Surrogate-model predictions

Cu2O (space group Pn-3m), Ca migration by the interstitial mechanism, cuprite, charge +2 | estimated r2SCAN | migration enthalpy 0.55 eV
SnO2 (space group P42/mnm), Co atom at an interstitial site in the +1 charge state, rutile | ML-estimated r2SCAN | rate-limiting migration barrier 0.55 eV